Surrogate-model predictions

Compound & Method & Remark & Ideal work of separation [J/m²] \\
\hline
Bi(01-12) grown on CaPdF6(11-20) & ML-r2SCAN+rVV10 & this method failed a lab check: work of separation & 1.39 \\
ZrGe2(010) grown on Cu3NbS4(100) & ML-r2SCAN+rVV10 & this method failed a lab check: work of separation & 1.5 \\
LaSn3(100) grown on Mo3Ge(100) & ML-r2SCAN+rVV10 & - & 3.54 \\
P213 CoSi(110) on Fm-3m KCl(100) & ML-r2SCAN+rVV10 & this method failed a lab check: work of separation & 0.32 \\
Fd-3m LaRh2(111) on Pm-3m YbHg(111) & ML-r2SCAN+rVV10 & - & 2.44 \\
P63/mmc NiSb(0001) on Pm-3m TaIr3(100) & ML-r2SCAN+rVV10 & - & 4.46 \\
Sc(0001) on Co-ended CoSi(111) (FeSi structure) & ML-r2SCAN+rVV10 & this method has passed no lab check, and failed one on pairs that react & 3.78 \\
V8N(100) grown on CoSi2(110) & ML-r2SCAN+rVV10 & - & 4.89 \\
LaRu2(110) grown on YNiSb(110) & ML-r2SCAN+rVV10 & this method failed a lab check: work of separation & 2.52 \\
In(110) grown on ZnIn2Te4(001) & ML-r2SCAN+rVV10 & this method failed a lab check: work of separation & 0.89 \\
Sb(0001) in contact with AlF3(11−20) & ML-r2SCAN+rVV10 & this method failed a lab check: a work of adhesion's change between two substrates & 0.23 \\
LaSn3(110) grown on WB(001) & ML-r2SCAN+rVV10 & - & 2.07 \\